Estimated by a model fitted to DFT

We ran ML-r2SCAN+rVV10 on hexagonal SrIn2P2(10-10) with a cubic YPd3(110) overlayer (remark: this method failed a lab check: work of separation) and found that its work per unit area to separate the interface into two free surfaces is 1.87 J/m2.

We ran ML-r2SCAN+rVV10 on trigonal AlPO4(10-10) with a rhombohedral Ga2O3(01-12) overlayer and found that its work per unit area to separate the interface into two free surfaces is 1.29 J/m2.

When Rh(111)/VC(001) (rock salt type) is calculated with ML-r2SCAN+rVV10 (remark: this method has passed no lab check, and failed one on pairs that react), the reversible work per unit area to separate the interface into two free surfaces is 3.5 J/m2.

We ran ML-r2SCAN+rVV10 on AgMg(110)/MoO3(100) (molybdite type) (remark: this method failed a lab check: a work of adhesion's change between two substrates) and found that its reversible work per unit area to separate the interface into two free surfaces is 2.13 J/m2.

When rhombohedral RbNdSe2(10-14) with a cubic CuI(110) overlayer is calculated with ML-r2SCAN+rVV10, the work per unit area to separate the interface into two free surfaces is 0.4 J/m2.

We ran ML-r2SCAN+rVV10 on hexagonal CdSe(10-10) with a rhombohedral Sb(01-15) overlayer (remark: this method failed a lab check: work of separation) and found that its work per unit area to separate the interface into two free surfaces is 0.44 J/m2.

We ran ML-r2SCAN+rVV10 on cubic HoHg(100) with an orthorhombic IrGe(011) overlayer and found that its work per unit area to separate the interface into two free surfaces is 3.56 J/m2.

When orthorhombic KCuO2(110) with an orthorhombic BaCO3(001) overlayer is calculated with ML-r2SCAN+rVV10, the work per unit area to separate the interface into two free surfaces is 0.9 J/m2.

When rhombohedral B6P(10-11) with a cubic TbZn(110) overlayer is calculated with ML-r2SCAN+rVV10 (remark: this method failed a lab check: work of separation), the work per unit area to separate the interface into two free surfaces is 3.29 J/m2.

When orthorhombic TaNi3(100) with an orthorhombic CaTi2O4(001) overlayer is calculated with ML-r2SCAN+rVV10, the work per unit area to separate the interface into two free surfaces is 2.74 J/m2.

We ran ML-r2SCAN+rVV10 on cubic Na3OCl(110) with a monoclinic Pt3Si(10-1) overlayer (remark: this method failed a lab check: work of separation) and found that its work per unit area to separate the interface into two free surfaces is 1.61 J/m2.

When hexagonal BN(0001) with a monoclinic LuTaO4(010) overlayer is calculated with ML-r2SCAN+rVV10, the work per unit area to separate the interface into two free surfaces is 0.34 J/m2.

We ran ML-r2SCAN+rVV10 on P6/mmm TaB2(0001) on R-3 ZnSnF6(11-20) (remark: this method failed a lab check: work of separation) and found that its work per unit area to separate the interface into two free surfaces is 1.84 J/m2.

When P63/mmc Co(0001) on P42/mnm MgH2(110) is calculated with ML-r2SCAN+rVV10 (remark: this method failed a lab check: work of separation), the work per unit area to separate the interface into two free surfaces is 1.99 J/m2.

We ran ML-r2SCAN+rVV10 on I4/m Ti4O5(001) on Cmcm TaB(010) and found that its work per unit area to separate the interface into two free surfaces is 3.85 J/m2.

When tetragonal Hf2Si(001) with a cubic RhSi(100) overlayer is calculated with ML-r2SCAN+rVV10, the work per unit area to separate the interface into two free surfaces is 4.36 J/m2.

We ran ML-r2SCAN+rVV10 on I41/amd Sn(110) on Fddd RuAl2(001) (remark: this method failed a lab check: work of separation) and found that its work per unit area to separate the interface into two free surfaces is 2.05 J/m2.

When tetragonal CuPN2(110) with a trigonal CaI2(0001) overlayer is calculated with ML-r2SCAN+rVV10, the work per unit area to separate the interface into two free surfaces is 0.33 J/m2.

When C2/m Sr2Ru3O10(100) on Pm-3m ZrRh3(110) is calculated with ML-r2SCAN+rVV10, the work per unit area to separate the interface into two free surfaces is 3.45 J/m2.

We ran ML-r2SCAN+rVV10 on Y(0001)/ZrC(110) (rock salt type) (remark: this method has passed no lab check, and failed one on pairs that react) and found that its reversible work per unit area to separate the interface into two free surfaces is 3.88 J/m2.

We ran ML-r2SCAN+rVV10 on tetragonal CdZnTe2(001) [zincblende (100)] with a trigonal Ni2In3(01-11) overlayer (remark: this method failed a lab check: work of separation) and found that its work per unit area to separate the interface into two free surfaces is 0.92 J/m2.

We ran ML-r2SCAN+rVV10 on P63/mmc Mg(0001) on Fddd RuAl2(001) (remark: this method failed a lab check: work of separation) and found that its work per unit area to separate the interface into two free surfaces is 2.06 J/m2.

We ran ML-r2SCAN+rVV10 on orthorhombic Pd2B(101) with a cubic Pb(110) overlayer and found that its work per unit area to separate the interface into two free surfaces is 2 J/m2.

When rhombohedral KDyS2(0001) with a cubic BN(110) overlayer is calculated with ML-r2SCAN+rVV10, the work per unit area to separate the interface into two free surfaces is 0.33 J/m2.